formula & symmetry & functional & remark & result \\
\hline
Ti (0001) contact to TiCoSb (110) & - & ML-r²SCAN+rVV10 with HSE06 band edges & this method failed a lab check & Schottky barrier height for electrons 0.51 eV \\
film of Mg (0001) on molybdenum disilicide-type MoSi2 (110) & - & ML-r²SCAN+rVV10 & this method failed a lab check & separation work 2.03 J/m² \\
Ni4B3/AlGaN2 (000-1) interface & - & ML-r2SCAN & - & interface energy 1.94 J/m² \\
Al2CuSnGe & P1, triclinic & ML-LDA & - & shear modulus 33.6 GPa \\